According to ML-r2SCAN, orthorhombic NiW5Ga6 (space group Immm) has a minimum unscreened plasma energy over polarizations of 3.1 eV.
At the ML-r²SCAN+rVV10 level, orthorhombic Ba2InAlSe5 (space group Cmc21) shows a me*[001] of 0.5 mₑ.